A fitted model's guesses for real and hypothetical materials:

a (102)-oriented HoCoNiB2 surface (space group #119) was studied in ML-r2SCAN, where its surface energy equals 2.28 J/m².
The (100) surface of Li2BeHfF8 (space group I-4) was studied in ML-r2SCAN, where its surface energy equals 0.53 J/m².
a (103)-oriented CuCd2InSe4 surface (space group #121) was studied in ML-r²SCAN+rVV10, where its surface energy equals 0.58 J/m².
a (2-1-13)-oriented V6WSe11S3 surface (space group #146) was studied in ML-r2SCAN, where its surface energy equals 0.50 J/m².
The (100) surface of HfCuGe2 (space group P4/nmm) was studied in ML-r2SCAN, where its surface energy equals 1.79 J/m².
Within ML-r2SCAN, a (11-20)-oriented ThOBr2 surface (space group #160) is found to have a surface energy of 0.40 J/m².
Within ML-r2SCAN, a (40-1)-oriented Pt8PTe7 surface (space group #8) is found to have a surface energy of 0.36 J/m².
Within ML-r2SCAN, the (31-2) surface of Y4Te5 (space group C2/m) is found to have a surface energy of 0.40 J/m².